Crystal	Functional	Unrelaxed W_sep [J m-2]
monolayer PbI2 on NiSi2(111)	ML-r2SCAN+rVV10	0.2
single-layer PtTe2/W(110) interface	ML-r2SCAN+rVV10	2.0
monolayer α-In2Se3 (octahedral In down) on Pb(111)	ML-r2SCAN+rVV10	0.5
single-layer α-In2Se3 (octahedral In down)/Cu(100) interface	ML-r2SCAN+rVV10	1.6
single-layer MoSSe (Se side down)/Nb2CS2 interface	ML-r2SCAN+rVV10	0.4
monolayer WSSe (Se side down) on TaN(110)	ML-r2SCAN+rVV10	1.1
single-layer α-In2Se3 (tetrahedral In down)/RuO2(110) interface	ML-r2SCAN+rVV10	0.4
single-layer h-BN/IrTe2 interface	ML-r2SCAN+rVV10	0.2
single-layer SnS/Ir(100) interface	ML-r2SCAN+rVV10	2.9
single-layer HfSe2/ZrN(100) interface	ML-r2SCAN+rVV10	1.5
single-layer GaSe/Bi(0001) interface	ML-r2SCAN+rVV10	0.2
single-layer MoS2/Cu3Au(111) interface	ML-r2SCAN+rVV10	0.8
single-layer GaS/CoSi2(111) interface	ML-r2SCAN+rVV10	0.3
monolayer MoS2 on Zr(0001)	ML-r2SCAN+rVV10	3.0
single-layer PtS2/As(01-12) interface	ML-r2SCAN+rVV10	0.4
monolayer Bi2Se3 on TiSe2	ML-r2SCAN+rVV10	0.2
monolayer MoTe2 on ZrSiSe	ML-r2SCAN+rVV10	0.3
single-layer ZrS2/HfTe2 interface	ML-r2SCAN+rVV10	0.2
monolayer PtS2 on TiTe2	ML-r2SCAN+rVV10	0.3
single-layer PtSe2/Re(10-10) interface	ML-r2SCAN+rVV10	3.5
single-layer ZrNCl/ZrC(100) interface	ML-r2SCAN+rVV10	0.5
single-layer BiOBr/Cu(110) interface	ML-r2SCAN+rVV10	0.5
monolayer SnO on RuO2(110)	ML-r2SCAN+rVV10	1.6
single-layer GaS/Mo(110) interface	ML-r2SCAN+rVV10	1.4